Estimates for ideal, clean interfaces

body-centered cubic Li(100)/B2 NdZn(100) interface by ML-predicted r2SCAN+rVV10 → W_sep 1.5 J m-2
cubic ZnSe(110)/rhombohedral BiFeO3(11-20) interface by ML-predicted r2SCAN+rVV10 → W_sep 1.14 J m-2
P213 CoSi(111) on Fm-3m Au(111) by ML-predicted r2SCAN+rVV10 → W_sep 2.56 J m-2
monoclinic Nb6C5(11-1)/full-Heusler Co2FeGa(111) interface by ML-predicted r2SCAN+rVV10 → W_sep 4.73 J m-2
Ga(010) deposited on calcite-type MgCO3(10−14) by ML-predicted r2SCAN+rVV10 (remark: this method failed a lab check: a work of adhesion's change between two substrates) → W_sep 0.29 J m-2
P-3m1 PtSe2(0001) on Fm-3m PtIn2(111) by ML-predicted r2SCAN+rVV10 → W_sep 0.72 J m-2
hexagonal LaCu2(0001)/orthorhombic La3TaO7(110) interface by ML-predicted r2SCAN+rVV10 (remark: this method failed a lab check: work of separation) → W_sep 1.03 J m-2
hexagonal Ti(10-11)/tetragonal ThOS(001) interface by ML-predicted r2SCAN+rVV10 (remark: this method failed a lab check: work of separation) → W_sep 2.46 J m-2
P-3m1 Pr2O2S(01-11) on C2/c GdNbO4(110) by ML-predicted r2SCAN+rVV10 → W_sep 1.15 J m-2
face-centered cubic Pb(111)/orthorhombic SrGa2Te4(110) interface by ML-predicted r2SCAN+rVV10 (remark: this method failed a lab check: work of separation) → W_sep 0.68 J m-2
Pt(111) deposited on W-ended CuAl2-type W2B(001) by ML-predicted r2SCAN+rVV10 (remark: this method has passed no lab check, and failed one on pairs that react) → W_sep 6.25 J m-2
face-centered cubic Pt(110)/hexagonal TaS2(0001) interface by ML-predicted r2SCAN+rVV10 → W_sep 2.16 J m-2